Machine-learning estimates, not calculations

Within ML-estimated r²SCAN+rVV10, trigonal HfS2 (0001) covered by cubic V3Si (110) (remark: this method failed a lab check: work of separation) is found to have a work of separation of 2.5 J/m^2.

Within ML-estimated r²SCAN+rVV10, C15 NdMg2 (111) covered by cubic VN (100) is found to have a work of separation of 2.04 J/m^2.

I4/mmm TiAl3(001) on Pca21 CoAsS(100) was studied in ML-estimated r²SCAN+rVV10 (remark: this method failed a lab check: work of separation), where its work of separation equals 2.7 J/m^2.

Within ML-estimated r²SCAN+rVV10, hexagonal BaAgP (0001) covered by cubic CoSi2 (111) (remark: this method failed a lab check: work of separation) is found to have a work of separation of 0.96 J/m^2.